Estimated by a model fitted to DFT

- Fm-3m Pt(111) on Fdd2 PtF4(010): ML-estimated r2SCAN+rVV10 (remark: this method failed a lab check: work of separation) work of separation 1.2 J/m2
- cubic Rb2TeCl6 (100) covered by tetragonal CuAu (001): ML-estimated r2SCAN+rVV10 (remark: this method failed a lab check: work of separation) work of separation 0.45 J/m2
- Pm-3n V3Sn(100) on C2/c LiTa3O8(010): ML-estimated r2SCAN+rVV10 (remark: this method failed a lab check: work of separation) work of separation 2.14 J/m2
- Li (110) in contact with W5Si3-type Mo5Si3 (101): ML-estimated r2SCAN+rVV10 (remark: this method has passed no lab check, and failed one on pairs that react) work of separation 2.23 J/m2
- trigonal AgScSe2 (0001) covered by trigonal InSiTe3 (0001): ML-estimated r2SCAN+rVV10 work of separation 0.74 J/m2
- K (110) in contact with Si-terminated caesium chloride-type RuSi (111): ML-estimated r2SCAN+rVV10 (remark: this method has passed no lab check, and failed one on pairs that react) work of separation 1.33 J/m2
- Pmmn Cu3Sn(001) on I4/mmm In(110): ML-estimated r2SCAN+rVV10 work of separation 1.32 J/m2
- cubic Cu3TaS4 (110) covered by cubic Ge (110): ML-estimated r2SCAN+rVV10 work of separation 0.99 J/m2